# Neural-network predictions for possibly hypothetical materials (not calculations)

| crystal | space group | functional | Drude plasma frequency [eV] |
|---|---|---|---|
| VZrCuIn | P4mm, No. 99 | ML-DFT-r2SCAN | 2.9 |
| Sc4Se5 | P21/m | ML-r2SCAN+rVV10 | 2.8 |